Estimates for ideal, clean interfaces

Within ML-estimated r2SCAN+rVV10, Pm-3m PdCu3(110) on an I-42d silica(110) substrate (remark: this method failed a lab check: work of separation) is found to have a work of separation of 1.51 J m-2.

Within ML-estimated r2SCAN+rVV10, Pbca zinc monoantimonide (010) on a P42/ncm gold(I) bromide (001) substrate is found to have a work of separation of 0.19 J m-2.

Within ML-estimated r2SCAN+rVV10, P42/mnm CrO2(100) on Fm-3m NaF(100) (remark: this method failed a lab check: work of separation) is found to have a work of separation of 0.54 J m-2.

Pm-3n tungsten(100) on a R-3m RbHoSe2(0001) substrate was studied in ML-estimated r2SCAN+rVV10 (remark: this method failed a lab check: work of separation), where its work of separation equals 0.39 J m-2.

Within ML-estimated r2SCAN+rVV10, I4/mmm Gd2BiO2(001) on Pm-3n Nb3Au(100) is found to have a work of separation of 3 J m-2.

I4/mmm tungsten disilicide (101) on a Fd-3m LiGa(110) substrate was studied in ML-estimated r2SCAN+rVV10, where its work of separation equals 1.97 J m-2.

Cmcm titanium disilicide (001) on a P312 SrGeTeO6(11-20) substrate was studied in ML-estimated r2SCAN+rVV10 (remark: this method failed a lab check: work of separation), where its work of separation equals 2.27 J m-2.

Pm-3m Pd3Sn(110) on a P21/c molybdenum dioxide (010) substrate was studied in ML-estimated r2SCAN+rVV10, where its work of separation equals 1.27 J m-2.

P6/mmm hafnium diboride (0001) on a Fddd RuGa2(001) substrate was studied in ML-estimated r2SCAN+rVV10 (remark: this method failed a lab check: work of separation), where its work of separation equals 4.75 J m-2.

R-3m PdCoO2(01-12) on a C2/m barium bismuthate (111) substrate was studied in ML-estimated r2SCAN+rVV10 (remark: this method failed a lab check: work of separation), where its work of separation equals 1.41 J m-2.

Within ML-estimated r2SCAN+rVV10, Fd-3m dititanium carbide (111) on a Fd-3m HfMo2(111) substrate is found to have a work of separation of 5.69 J m-2.

beryllium(0001) bonded to vanadium monoboride (101) was studied in ML-estimated r2SCAN+rVV10 (remark: this method has passed no lab check, and failed one on pairs that react), where its work of separation equals 3.64 J m-2.